Machine-learning estimates, not calculations

Q: What does estimated r²SCAN+rVV10 give for InP(110)/LaNbO$_{4}$(010)?
A: The work of separation is 0.4 J/m².

Q: What does estimated r²SCAN+rVV10 give for TiSi(110)/TeO$_{3}$(01-12) (remark: this method failed a lab check: work of separation)?
A: The work of separation is 6.3 J/m².

Task: estimate the estimated r²SCAN+rVV10 result for Aem2 Ta3S2(010) on Fm-3m CaS(100) (remark: this method failed a lab check: work of separation).
Answer: work of separation 0.3 J/m²

Task: estimate the estimated r²SCAN+rVV10 result for Ni$_{2}$B(101)/PdCu$_{3}$(100).
Answer: work of separation 3.6 J/m²

Task: estimate the estimated r²SCAN+rVV10 result for Fm-3m HoTe(100) on I4/mcm Mo5Ge3(100).
Answer: work of separation 1.8 J/m²

Task: estimate the estimated r²SCAN+rVV10 result for Fe$_{4}$N(100)/SrPd$_{2}$(110).
Answer: work of separation 3.1 J/m²

Q: What does estimated r²SCAN+rVV10 give for MnGa(001)/CuGaSe$_{2}$(103) (remark: this method failed a lab check: work of separation)?
A: The work of separation is 2.3 J/m².

Task: estimate the estimated r²SCAN+rVV10 result for the Pt(001)–PbF$_{2}$(111) (fluorite structure) interface (remark: this method failed a lab check: a work of adhesion's change between two substrates).
Answer: work of separation 0.8 J/m²